Approximate values from a learned model for real and hypothetical materials (not first-principles results):

monoclinic Zr3Ti2Sb3Te6Au7 (C2/c) (for T = 300 K) was studied in ML-DFT (r2SCAN), where its isotope-pure lattice thermal conductivity (LTC) equals 1.2 W/m-K. monoclinic Fr2GeSi3P6 (C2) (temperature: 300) was studied in ML-DFT (r2SCAN), where its κ_L (avg., isotopically pure, 300 K, r2SCAN-BTE) equals 2.0 W/m-K. Within ML-DFT (r2SCAN), monoclinic CsK3ZnSb2 (C2/m) is found to have a κ_L (avg., isotopically pure, 300 K, r2SCAN-BTE) of 0.5 W/m-K. Within ML-r²SCAN+rVV10, rhombohedral Mg2BaAs2 (R3m) is found to have a κ_L (avg., isotopically pure, 300 K, r2SCAN-BTE) of 5 W/m-K. Within ML-r²SCAN+rVV10, orthorhombic TaIrSe4 (Pmma) (temperature: 300) is found to have a κ_L (avg., isotopically pure, 300 K, r2SCAN-BTE) of 15 W/m-K. orthorhombic CaB2S4 (Cccm) (for T = 300 K) was studied in ML-DFT (r2SCAN), where its isotope-pure lattice thermal conductivity (LTC) equals 9 W/m-K. Within ML-r²SCAN+U, LiTa(PO4)F (Pcca) (at 300 K) is found to have an isotope-pure lattice thermal conductivity (LTC) of 2.9 W/m-K. rhombohedral La3In5O12 (R3) (temperature: 300) was studied in ML-DFT (r2SCAN), where its κ_L (avg., isotopically pure, 300 K, r2SCAN-BTE) equals 4 W/m-K.